Surrogate-model predictions

tetragonal ZnGa$_2$Te$_4$(100)/tetragonal ThOTe(001) interface / ML-r2SCAN+rVV10 / work of separation: 0.2 J/m²
Fd-3m MgIn2S4(100) on Pm-3m Sr3BiN(110) / ML-r2SCAN+rVV10 / work of separation: 1.4 J/m²
tetragonal SrMoO$_4$(001)/α-Bi$_2$Ti$_4$O$_{11}$(100) interface / ML-r2SCAN+rVV10 / work of separation: 0.3 J/m²
cubic MgAu(111)/hexagonal MoSe$_2$(0001) interface / ML-r2SCAN+rVV10 (remark: this method failed a lab check: work of separation) / work of separation: 0.7 J/m²